Output of a DFT surrogate for known or invented materials (not first-principles results).

Q: What does ML-HSE give for non-crystalline Si0.6Y0.31Ti0.09O1.165N0.453 (remark: a learned potential made the glass)?
A: The predicted gap with tail states is 3.58 eV.

Q: What does ML-r2SCAN+rVV10 give for P63/mmc Cd(0001) on Cmcm InPO4(011) (remark: this method failed a lab check)?
A: The work of separation is 0.92 J/m².

Q: What does ML-r²SCAN give for La4Rh7Bi6 in Im-3m?
A: The resistivity at 300 K is 110 μΩ cm.

Q: What does ML-r2SCAN+rVV10 give for ThAsF in I41md?
A: The bulk modulus is 118 GPa.

Task: estimate the ML-r²SCAN result for the (10-17) facet of Al4 Hg1 P4 S1 in R3m.
Answer: ionization potential 5.82 eV

Task: estimate the ML-r²SCAN result for the (102) facet of Cr1 Si3 V12 in Pmmm.
Answer: work function 4.03 eV

Task: estimate the ML-r2SCAN with HSE06 band edges result for HfW2 in contact with SiGe(110) (remark: this method failed a lab check).
Answer: electron barrier 0.53 eV

Q: What does an ML model of a dielectric-dependent hybrid + SOC give for β-AlIn0.25Ga0.75O3/β-Al0.5In0.5GaO3 on β-Ga2O3(010) (remark: this method failed a lab check)?
A: The electron barrier from the first layer into the second is -0.74 eV.